Properties predicted by machine learning for known or invented materials (not first-principles results).

tetragonal GeO₈WY₂ (space group I4̄)
functional: ML-r²SCAN0
total (electronic + ionic) dielectric constant: 14.8

orthorhombic As₂MgSe₆Zr (space group Pmc2₁)
functional: ML-hybrid DFT (HSE06)
estimated E_gap: 1.28 eV

double-layer TaS₂Cl₂
functional: ML-r²SCAN+rVV10
remark: this method failed a lab check
interlayer separation energy: 0.228 J/m2

orthorhombic ScAlN₂(100) [wurtzite (11-20)] contacted by cubic HoAs(100)
functional: ML-r²SCAN+rVV10 with HSE06 band edges
remark: this method failed a lab check; 4f levels left out
Ec − EF at the interface: 2.23 eV

HfTaAu (space group P4/nmm)
functional: ML-DFT (r2SCAN)
modulus of rigidity (G): 65 GPa

trigonal BiLaPdS₅ (011̄2) surface (space group P3₂21)
functional: ML-r²SCAN+rVV10
surface energy per unit area: 0.62 J/m2

melt-quenched amorphous SiTaAlOx (Si:Ta:Al = 76:16:8)
functional: ML-r²SCAN+rVV10
remark: a learned potential made the glass
Young modulus: 66 GPa

trigonal Ca₂Se₃Sr (202̄1) surface (space group P3̄m1)
functional: ML-r²SCAN+rVV10
surface energy per unit area: 0.77 J/m2

monoclinic yttrium oxytelluride (Y₂O₂Te) (space group Pc), (111) slab
functional: ML-r²SCAN+rVV10
ionization potential (IP): 4.36 eV

hexagonal ZnS(0001)A/monoclinic TiS₃(101)
functional: ML-r²SCAN+rVV10 with HSE06 band edges
VBM of ZnS relative to TiS₃: -1.12 eV

tetragonal ordered AgIn₀.₅Al₀.₅Te₂ (space group I4̄2m)
functional: ML-r²SCAN+rVV10
mh: 0.51 m_0

orthorhombic AuCsTe₃U (001) surface (space group Cmcm)
functional: ML-r²SCAN+rVV10
surface energy per unit area: 0.45 J/m2

orthorhombic ordered Cd₀.₅Mg₀.₅S (space group Pmn2₁)
functional: ML-r²SCAN and r²SCAN+rVV10
electronic dielectric constant: 4.54

monolayer Sb2Te3 on VSe2
functional: ML-r²SCAN+rVV10
rigid work of separation: 0.29 J/m2

triclinic CuFrTe₃Th (001) surface (space group P1̄)
functional: ML-r²SCAN+rVV10
surface energy per unit area: 0.27 J/m2

monoclinic germanium disulfide (GeS₂) (space group P2₁/c), Sb_Ge
functional: ML-hybrid DFT (HSE06)
remark: further charges may be stable
donor level (+/0) above Ev: 1.77 eV